Properties predicted by machine learning for known or invented materials (not first-principles results):

Rb2UBr6 [P21/c] by ML-r²SCAN+U+rVV10 => mean electron mass 22 m_e
CaPO3F·2H2O [P-1], F vacancy by ML-DD-RSH-CAM (remark: further charges may be stable) => transition level above valence band (0/-1) 7.6 eV
LaIr3Au2 [P6/mmm] by ML-r2SCAN => estimated band gap 0.0 eV
AuGa contact to GaAs(100) by ML-r²SCAN with HSE06 band edges (remark: this method failed a lab check) => electron barrier 0.8 eV
BaAgSF [#129] by ML-HSE06 => estimated band gap 2.5 eV
NaTi4PbO4 [#166] by ML-r2SCAN => estimated band gap 0.0 eV
Cu(001)/MgSiN2(100) by ML-r²SCAN+rVV10 (remark: this method failed a lab check) => work of separation 1.9 J/m²
SrGeSe3 [#2], neutral Ge vacancy, Ge-rich growth conditions by ML-r2SCAN => defect formation energy 2.0 eV
Nb2GaC(0001)/In6S7(001) interface by ML-r²SCAN+rVV10 (remark: this method failed a lab check) => work of separation 3.0 J/m²
In0.1875Ga0.8125As0.0625P0.9375/In0.375Al0.5Ga0.125P heterojunction, pseudomorphic on GaAs(001) by ML-HSE06 + SOC (remark: this method failed a lab check) => hole barrier from the first layer into the second 0.4 eV
SrNi2Sn [#225] by ML-r2SCAN => estimated band gap 0.0 eV
CaCu4TiO(PO4)4 [#90] by ML-r2SCAN => mean electron mass 17 m_e
ordered TiRhSb0.5As0.5 [#6] by ML-r2SCAN => mean electron mass 0.9 m_e
InTi3N5 [Cmcm] by ML-r2SCAN => shear modulus 121 GPa
In0.5Al0.3125Ga0.1875P/Al0.125Ga0.875As0.25P0.75 on GaAs(001) by ML-HSE06 + SOC (remark: this method failed a lab check) => hole barrier from the first layer into the second -0.4 eV
β-Al0.25In0.25Ga1.5O3/β-Al1.25In0.5Ga0.25O3 heterojunction, pseudomorphic on β-Al1.25In0.5Ga0.25O3(010) by an ML model of a dielectric-dependent hybrid + SOC (remark: this method failed a lab check) => electron barrier from the first layer into the second 0.4 eV